Estimated by a model fitted to DFT

{"formula": "Cu(111) on anatase-type TiO2(001)", "xc": "estimated r2SCAN+rVV10", "remark": "this method failed a lab check: a work of adhesion's change between two substrates", "interface separation energy [J m⁻²]": 1.07}
{"formula": "Cmcm Nb2B3(010) on Fm-3m PtSn2(110)", "xc": "estimated r2SCAN+rVV10", "work of separation per unit area [J m⁻²]": 2.78}
{"formula": "tetragonal BaTiO3(100) on zinc-blende BN(100)", "xc": "estimated r2SCAN+rVV10", "work of separation per unit area [J m⁻²]": 2.86}
{"formula": "hexagonal close-packed Lu(0001) on stannite-type Cu2CdSnTe4(101)", "xc": "estimated r2SCAN+rVV10", "remark": "this method failed a lab check: work of separation", "work of separation per unit area [J m⁻²]": 2.57}
{"formula": "Ni(111) on Nb2C(0001) (anti-CdI2 structure)", "xc": "estimated r2SCAN+rVV10", "remark": "this method has passed no lab check, and failed one on pairs that react", "interface separation energy [J m⁻²]": 5.29}
{"formula": "Pmmn Cu3Sn(021) on Cmcm YSi(010)", "xc": "estimated r2SCAN+rVV10", "work of separation per unit area [J m⁻²]": 2.36}
{"formula": "cubic Mg2Sn(111) on orthorhombic perovskite BaTiO3(100)", "xc": "estimated r2SCAN+rVV10", "work of separation per unit area [J m⁻²]": 1.4}
{"formula": "tetragonal Mo5Ge3(100) on pyroxene-type BiGaO3(100)", "xc": "estimated r2SCAN+rVV10", "remark": "this method failed a lab check: work of separation", "work of separation per unit area [J m⁻²]": 1.64}
{"formula": "Al3Sc(111) on TaN-terminated Ta2N(11−21)", "xc": "estimated r2SCAN+rVV10", "remark": "this method has passed no lab check, and failed one on pairs that react", "interface separation energy [J m⁻²]": 3.07}
{"formula": "Pb(001) on NaCl(110)", "xc": "estimated r2SCAN+rVV10", "remark": "this method failed a lab check: a work of adhesion's change between two substrates", "interface separation energy [J m⁻²]": 0.28}
{"formula": "cubic CdTe(111)A on cubic InSb(111)A", "xc": "estimated r2SCAN+rVV10", "work of separation per unit area [J m⁻²]": 0.67}
{"formula": "rhombohedral B13C2(0001) on 1:2 ordered perovskite Ba3MgNb2O9(0001)", "xc": "estimated r2SCAN+rVV10", "remark": "this method failed a lab check: work of separation", "work of separation per unit area [J m⁻²]": 3.4}
{"formula": "rhombohedral SrNiF6(11-20) on rhombohedral MoS2(0001)", "xc": "estimated r2SCAN+rVV10", "work of separation per unit area [J m⁻²]": 0.35}
{"formula": "orthorhombic Ir2Si(001) on orthorhombic Bi2SiO5(110)", "xc": "estimated r2SCAN+rVV10", "remark": "this method failed a lab check: work of separation", "work of separation per unit area [J m⁻²]": 1.36}
{"formula": "tetragonal AlInAs2(100) [zincblende (110)] on cubic RuSi(110)", "xc": "estimated r2SCAN+rVV10", "work of separation per unit area [J m⁻²]": 2.04}
{"formula": "tetragonal MnGa(001) on cubic ZnAl2O4(110)", "xc": "estimated r2SCAN+rVV10", "remark": "this method failed a lab check: work of separation", "work of separation per unit area [J m⁻²]": 2.07}
{"formula": "orthorhombic Ni3B(010) on tetragonal BaCu2O2(101)", "xc": "estimated r2SCAN+rVV10", "remark": "this method failed a lab check: work of separation", "work of separation per unit area [J m⁻²]": 1.56}
{"formula": "tetragonal Cr5B3(001) on tetragonal Sr3Ti2O7(001)", "xc": "estimated r2SCAN+rVV10", "remark": "this method failed a lab check: work of separation", "work of separation per unit area [J m⁻²]": 1.71}
{"formula": "monoclinic Ba2ZnO3(001) on rhombohedral La4Ti3O12(10-14)", "xc": "estimated r2SCAN+rVV10", "work of separation per unit area [J m⁻²]": 1.54}
{"formula": "hexagonal ScAl3C3(0001) on orthorhombic BaPdS2(010)", "xc": "estimated r2SCAN+rVV10", "work of separation per unit area [J m⁻²]": 2.02}
{"formula": "P6/mmm YB2(10-11) on Pbcn V2C(111)", "xc": "estimated r2SCAN+rVV10", "work of separation per unit area [J m⁻²]": 3.67}
{"formula": "D0a Cu3Al(001) on orthorhombic LaBO3(100)", "xc": "estimated r2SCAN+rVV10", "remark": "this method failed a lab check: work of separation", "work of separation per unit area [J m⁻²]": 1.17}
{"formula": "body-centered cubic Ra(100) on cubic ZrRh3(100)", "xc": "estimated r2SCAN+rVV10", "work of separation per unit area [J m⁻²]": 2.34}
{"formula": "tetragonal TiAl(001) on tetragonal YB4(001)", "xc": "estimated r2SCAN+rVV10", "work of separation per unit area [J m⁻²]": 5.42}
{"formula": "body-centered cubic W(110) on orthorhombic Ca3SiO(001)", "xc": "estimated r2SCAN+rVV10", "remark": "this method failed a lab check: work of separation", "work of separation per unit area [J m⁻²]": 1.34}
{"formula": "hexagonal Sc5Ge3(10-10) on tetragonal MoSi2(001)", "xc": "estimated r2SCAN+rVV10", "work of separation per unit area [J m⁻²]": 3.32}
{"formula": "hexagonal Zn(0001) on cubic Ir(110)", "xc": "estimated r2SCAN+rVV10", "work of separation per unit area [J m⁻²]": 4.12}
{"formula": "rock-salt ThGe(100) on cubic PbS(100)", "xc": "estimated r2SCAN+rVV10", "remark": "this method failed a lab check: work of separation", "work of separation per unit area [J m⁻²]": 1.65}
{"formula": "monoclinic Ta2Se3(10-1) on cubic InP(110)", "xc": "estimated r2SCAN+rVV10", "remark": "this method failed a lab check: work of separation", "work of separation per unit area [J m⁻²]": 0.33}
{"formula": "C2/m Nb6C5(11-1) on Im-3m Ta(110)", "xc": "estimated r2SCAN+rVV10", "work of separation per unit area [J m⁻²]": 4.45}
{"formula": "monoclinic ZrS3(001) on orthorhombic Sr2Sn(100)", "xc": "estimated r2SCAN+rVV10", "work of separation per unit area [J m⁻²]": 1.06}
{"formula": "rhombohedral CuGaO2(01-12) on cubic PbSe(110)", "xc": "estimated r2SCAN+rVV10", "work of separation per unit area [J m⁻²]": 0.81}